Estimates, from a fitted model

Each compound, then its ML-estimated volume per atom [Å³]
Br6 Na2 W1 30
AgH4C4BrO5 11.7
B12 Nb1 7.6
Br1 C5 F1 I1 O1 Rb4 25
O12 P3 Rb1 S2 14.3
Al1 Cd1 Li1 O8 V2 11.9
TmPdSi 17.8
Au1 W2 16.2